Rough figures, taken from calculations and perturbed at random

Formula & Space group & System & Theory & Remark & Result \\
\hline
monoclinic ZrO2 & - & Ti on the Zr site next to a F_i interstitial & approximate HSE06 & Ti_Zr–F_i can rearrange into a lower defect; F_i can rearrange into a lower defect & binding energy (positive if they attract) (Ti_Zr(0) + F_i(-1) → Ti_Zr–F_i(-1)) 0.02 eV \\
α-Al2O3 & - & complex of Ga substituting for Al and an O vacancy & approximate HSE06 & - & transition level for -1/-2 relative to the VBM 7.32 eV \\
β-Ga2O3 & - & In_Ga-S_O complex & approximate HSE06 & - & binding energy for In_Ga(0) + S_O(+2) → In_Ga–S_O(+2) -0.07 eV \\
wurtzite GaN & P63mc & Cd on the Ga sublattice and the Ga monovacancy on neighbouring sites & approximate HSE06 & Cd_Ga–v_Ga(+1) can rearrange into a lower defect; the host may rearrange around Cd_Ga–v_Ga(+1); Cd_Ga–v_Ga can rearrange into a lower defect & binding energy (positive if they attract) (Cd_Ga(0) + v_Ga(+1) → Cd_Ga–v_Ga(+1)) 1.65 eV \\
Ge & Fd-3m & interstitially diffusing K with charge +1, diamond-cubic & approximate r2SCAN & - & energy barrier for diffusion (excluding formation) (in all three dimensions) 1.21 eV \\
HfZrO4 & Pc & single Al atom replacing Hf in the first coordination shell of the Y-on-Hf substitution, an ordered alloy & approximate HSE06 & the host may rearrange around Al_Hf–Y_Hf(0) & fixed-charge binding energy (q = 0) 1.5 eV \\
4H-silicon carbide & - & complex of a Ga-for-Si substitution and a vanadium-for-Si substitution & approximate HSE06 & - & ε(-/0) − E$_v$ 1.64 eV \\
monoclinic HfO2 & - & nearest-neighbor pair of an O interstitial and a Sn atom occupying a Hf site & approximate HSE06 & the host may rearrange around Sn_Hf–O_i(-4) & -2/-4 charge-state transition energy above the VBM 4.65 eV \\
cubic Y2O3 & - & Al_Y-F_O complex & approximate HSE06 & - & binding energy (positive if they attract) (Al_Y(0) + F_O(0) → Al_Y–F_O(0)) 0.83 eV \\
cubic BN & - & vacancy left by a missing B atom with substitutional Be on the B site as its nearest neighbour & approximate HSE06 & Be_B–v_B can rearrange into a lower defect & pair binding energy (Be_B(-1) + v_B(-1) → Be_B–v_B(-2)) -0.93 eV \\
diamond cubic Si & Fd-3m & Al substituting for Si in the first coordination shell of an extra F atom between lattice sites & approximate HSE06 & - & binding energy when E_F lies at mid-gap 1.17 eV \\
α-quartz SiO2 & P3221 & Mg on Si's site next to interstitial Cu & approximate HSE06 & the host may rearrange around Mg_Si–Cu_i(-3); Mg_Si–Cu_i(-3) may not be converged; Mg_Si–Cu_i can rearrange into a lower defect; the host may rearrange around Cu_i(-1) & energy released by the reaction Mg_Si(-2) + Cu_i(-1) → Mg_Si–Cu_i(-3) -0.98 eV \\